Estimates, from a fitted model

# ML-estimated direct gap [eV]; ML-estimated highest phonon frequency [cm⁻¹]
In2NiSe4 1.11, 265
SSb 1.16, 302
Ga2Se0.95S2.05 3.19, 383
AlTe (aluminium monotelluride) 2.36, 408
O3SeSn4 1.83, 471
AgEuLaO3 1.98, 466
Zn0.62Hg0.38Se 1.18, 234
Zr2N2O 2.87, 715